Q: What does ML-r²SCAN+rVV10 with HSE06 band edges give for Cu(001) on Y2Si2O7(111) (thortveitite structure)?
A: The Schottky barrier to the conduction band is 2.36 eV.

Q: What does ML-r²SCAN+rVV10 give for monolayer Bi2Se3 on Ca2N?
A: The unrelaxed work of separation W$_{sep}$ is 2.79 J m⁻².

Task: estimate the ML-HSE06 result for Na3Cu3P2 (space group R-3m).
Answer: predicted E$_{gap}$ 1.08 eV

Q: What does ML-r²SCAN give for Rb$_3$AlP$_2$ (rubidium aluminum phosphide) (space group Ibam, No. 72)?
A: The ε$_s$ is 11.7.

Q: What does ML-r²SCAN give for the (0001) facet of intermetallic La$_2$Ni$_{16}$In (space group R3m, No. 160)?
A: The γ$_{surf}$ is 1.68 J m⁻².

Task: estimate the ML-r²SCAN result for Ge$_3$Cu (space group P4/mmm, No. 123).
Answer: bulk modulus K 82 GPa

Q: What does an ML model of the study of adsorption in HSE06 (starting from r²SCAN's structures) give for the (100) facet of SbAlO$_3$ (space group Pbcn, No. 60)?
A: The E$_{ads}$(H) from HSE06 is 0.80 eV.

Task: estimate the ML-r²SCAN+rVV10 result for indium magnesium tin lanthanum oxide glass (Mg/(In+Mg+Sn+La) = 0.3, Sn/(In+Mg+Sn+La) = 0.18, La/(In+Mg+Sn+La) = 0.08) (remark: a learned potential made the glass).
Answer: Young's modulus E 113 GPa